Task: estimate the ML-r2SCAN+rVV10 result for a hexagonal BN(0001)/cubic TiW(110) [bcc (110)] junction (remark: this method failed a lab check).
Answer: separation work 0.8 J m⁻²

Task: estimate the ML-r2SCAN+rVV10 with HSE06 band edges result for cubic HfC(100)/monoclinic BiS2(110) (remark: this method failed a lab check).
Answer: n-type SBH 0.5 eV

Q: What does ML-DFT-r2SCAN give for Ba2Lu(BO3)2Cl in No. 11 (remark: without LO-TO splitting)?
A: The ω_max(Γ) is 1364 1/cm.

Q: What does ML-DFT-r2SCAN give for Zr6CoS2 in P-62m?
A: The bulk modulus is 135 GPa.